ML estimates for materials that may not exist (not simulated directly):

trigonal AlSi5Sn6As2Se10 (P3, No. 143) was studied in ML-r²SCAN+rVV10, where its plasma energy ħω_p equals 1.49 eV.
Within ML-r²SCAN, amorphous 60In2O3-40SrO (mol%) (remark: a learned potential made the glass) is found to have a static relative permittivity εr of 14.9.
monolayer WSSe (S side down) on Ru(10-11) was studied in ML-r²SCAN+rVV10, where its unrelaxed work of separation W_sep equals 1.58 J m⁻².
Ga migration by the interstitial mechanism in Ga8SbN7 (F-43m) (charge: 3, path: the easiest) was studied in ML-r²SCAN on a learned potential's paths, where its E_mig equals 0.89 eV.
Within ML-r²SCAN, rhombohedral Mg3Zn4Si3Au6S16 (R3, No. 146) (temperature: 300) is found to have an isotope-pure κph at T = 300 K, averaged over directions (BTE, r2SCAN) of 0.53 W/mK.
MnTe7Se8O32 (P1) was studied in ML-HSE, where its estimated VBM–CBM gap equals 2.85 eV.
Within ML-r²SCAN+rVV10, a neutral S vacancy in Y4GaS3 (I4/mmm) (S-rich) is found to have an E_form of 5.13 eV.
the (10-10) hexagonal PtRbCs surface (P6_3/mmc, No. 194) was studied in ML-r²SCAN+rVV10, where its E_vac − E_VBM equals 2.32 eV.
Within ML-r²SCANh, monoclinic Cr2BeSrO8 (P2_1/c, No. 14) is found to have a static dielectric constant of 7.8.
MnInAlF6 (P312) was studied in ML-r²SCAN+U, where its electron band mass equals 0.82 m_0.
Within ML-r²SCAN+rVV10, the Mo(110)/1L ZrS3 contact is found to have an unrelaxed work of separation W_sep of 4.97 J m⁻².
Within ML-r²SCAN+rVV10, monoclinic Ba3LiSi (Pm, No. 6) is found to have a ΔHf of -0.22 eV atom⁻¹.
Ba2Ca2Sb2S (I4/mmm) was studied in ML-r²SCAN+rVV10, where its electron band mass equals 0.28 m_0.
A dilute Co solute in rhombohedral antimony (R-3m, No. 166) was studied in ML-r²SCAN+rVV10, where its solution energy relative to the elemental solute equals 1.56 eV.
monoclinic calcium pyrovanadate (C2/m, No. 12) was studied in ML-HSE (remark: without LO-TO splitting), where its highest-frequency Γ mode without LO–TO splitting equals 973 cm-1.
Y-doped Mo at 600 K was studied in ML-r²SCAN, where its intergranular segregation free energy equals -1.44 eV.